Wherever a method is named below, the value is a machine-learned estimate of what it would give, not a calculation or measurement. Some random noise has been added.

If surrogate DFT-r2SCAN is used for the gallium-on-Si substitution where Cr3Ga meets Si (110) (remark: an idealized interface), the resulting bulk-to-interface transfer energy (dopant energy at the best interface site minus that in the semiconductor) is about -0.6 eV.
Note on a single sulfur interstitial located at the Si (111)/Pd2Ge boundary (remark: an idealized interface): bulk-to-interface transfer energy (dopant energy at the best interface site minus that in the semiconductor) with surrogate DFT-r2SCAN is -1.0 eV.
The segregation energy (energy change on moving the dopant from inside the semiconductor to its most stable interface site) obtained with surrogate DFT-r2SCAN for the lithium interstitial at the junction of ScRu (relaxed from COD 1523180) and Ge (001) (remark: an idealized interface) is -0.8 eV.
If you need the interface segregation energy (referenced to the dopant inside the semiconductor, negative if the best interface site attracts it) for substitutional bismuth on the Si site at the buried interface of Os-covered Si (111) (remark: an idealized interface), surrogate DFT-r2SCAN gives -0.4 eV.
Estimated segregation energy (final minus initial energy as the dopant leaves the semiconductor interior for the best interface site) for an extra sulfur atom between lattice sites at the YRh5/Si (110) interface (remark: an idealized interface) (surrogate DFT-r2SCAN): -2.5 eV.
The interface segregation energy (lowest-energy interface site minus semiconductor bulk site) that surrogate DFT-r2SCAN assigns to one silicon atom in place of a host Ge atom at the interface of Ge (001) with an overlayer of a-La2O3 (remark: an idealized interface; a learned potential made the glass) is -2.6 eV.
For a single cobalt interstitial in the interfacial region of W (bcc)/Si (110) (remark: an idealized interface), the interface segregation energy expected from surrogate DFT-r2SCAN is -2.5 eV.
System: zinc on a host lattice site at the ZrSi (FeB type)/Ge (111) interface (remark: an idealized interface); functional: surrogate DFT-r2SCAN; energy of segregation (dopant at the optimal interface site minus dopant in the semiconductor): about -0.8 eV.
The surrogate DFT-r2SCAN data give the solute segregation energy (energy with the dopant at its preferred interface site less that with it in the semiconductor) for arsenic at a site normally held by Si at the interface of Si (001) with an overlayer of PtZn (relaxed from COD 1522602) (remark: an idealized interface) as -0.8 eV.
For a substitutional aluminum atom at the interface of RhGe (MnP type) on Si (001) (remark: an idealized interface), the segregation energy (negative when the best interface site is more stable than a site inside the semiconductor) expected from surrogate DFT-r2SCAN is about -2.0 eV.
In the case of aluminum occupying one Si site at the interface of Si (111) with an overlayer of CuAl (remark: an idealized interface), the best-site segregation energy (interface minus semiconductor interior) from surrogate DFT-r2SCAN is -1.6 eV.
Estimated solute segregation energy (energy with the dopant at its preferred interface site less that with it in the semiconductor) for an interstitial oxygen atom at the junction of V3Pd and Si (111) (remark: an idealized interface) (surrogate DFT-r2SCAN): -0.50 eV.
The short answer is that the surrogate DFT-r2SCAN segregation energy (final minus initial energy as the dopant leaves the semiconductor interior for the best interface site) for substitutional gallium at the interface of SiGe (001) with an overlayer of Eu (bcc) (remark: an idealized interface) is -1.5 eV.
